Learned estimates of DFT results for possibly hypothetical materials (not calculations)

Task: estimate the ML-DFT (r2SCAN) result for hexagonal Ba₈Ca₈Sn₄PPd₆ (303̄1) (space group P6̄m2).
Answer: surface energy γ 0.60 J m-2

Q: What does ML-r2SCAN+rVV10 give for P-3m1 La2O2Se(0001) on P42/nmc HfO2(100), fit 2 (remark: this method failed a lab check)?
A: The ideal work of separation (W_sep) is 1.99 J m-2.

Q: What does ML-DFT (r2SCAN) give for trigonal KAlPH (space group P3m1) (remark: without LO-TO splitting)?
A: The highest optical phonon frequency at Γ is 1496 cm⁻¹.

Q: What does ML-DFT (r2SCAN) give for orthorhombic FeRu₆Al₅ (010) (space group Cmmm)?
A: The work function φ is 4.74 eV.